Machine-learning estimates, not calculations

garnet Y3Al5O12, interstitial Ta [+5] by ML-predicted r2SCAN -> migration barrier 1.87 eV
2H-MoS2 in P63/mmc, substitutional Ga on the Mo site as a nearest neighbour of one Se atom in place of a host S atom by estimated HSE06 (remark: shallow levels aren't counted) -> transition level above valence band (0/-1) 0.19 eV
wurtzite AlN, nearest-neighbor pair of the N vacancy and Si at a N site by surrogate HSE06 -> complex binding energy, Si_N(0) + v_N(+1) → Si_N–v_N(+1) 0.85 eV
monoclinic HfO2 in P21/c, Be on the Hf sublattice adjacent to F on the O sublattice by estimated HSE06 (remark: shallow levels aren't counted) -> depth of the +2/+1 level below the CBM 5.25 eV
4H-SiC, nearest-neighbor pair of P substituting for C and Cd replacing a Si atom by estimated HSE06 (remark: shallow levels aren't counted) -> transition level above valence band (0/-1) 0.88 eV
Al2O3 in R-3c, Cd migration by the vacancy mechanism, corundum, on Al's site, paired with a vacancy of Al, charge -4 by estimated r2SCAN -> migration barrier 2.48 eV
germanium, In_Ge-Mo_Ge complex by ML-estimated HSE06 (remark: shallow levels aren't counted) -> ε(+1/0) referenced to the valence band edge 0.61 eV
zinc-blende GaAs, Ga occupying one As site with an interstitial Cr atom as its nearest neighbour by ML-predicted HSE06 -> fixed-charge binding energy for Ga_As(-2) + Cr_i(+1) → Ga_As–Cr_i(-1) 1.21 eV
A-La2O3, Mg replacing a La atom beside C at a La site by ML-HSE06 (remark: shallow levels aren't counted) -> transition level for -4/-6 relative to the VBM 4.51 eV
β-gallium oxide, gallium-site vacancy adjacent to vanadium at an interstitial site by ML-HSE06 (remark: shallow levels aren't counted) -> ε(3+/2+) − Ev 0.43 eV
SnO, Ti in interstitial configuration in the +2 charge state, tetragonal by surrogate HSE06 -> diffusion barrier 1.1 eV
cubic Y2O3 in Ia-3, O monovacancy immediately neighbouring an interstitial Cl atom by estimated HSE06 -> fixed-charge binding energy (q = -1) 0.65 eV
α-quartz SiO2, substitutional F on the O site immediately neighbouring the K interstitial by surrogate HSE06 -> binding energy when E_F lies at the valence band's top -0.86 eV
wurtzite BeO, B_Be-Sr_Be pair by ML-estimated HSE06 -> binding energy (positive if they attract) (B_Be(-3) + Sr_Be(0) → B_Be–Sr_Be(-3)) 1.48 eV
α-quartz GeO2, C on O's site next to Mn on Ge's site by surrogate HSE06 (remark: shallow levels aren't counted) -> ε(+3/+2) − E_V 0.83 eV
wurtzite GaN, Al atom occupying a Ga site next to a Na_i interstitial by ML-HSE06 -> pair binding energy at total charge +1 0 eV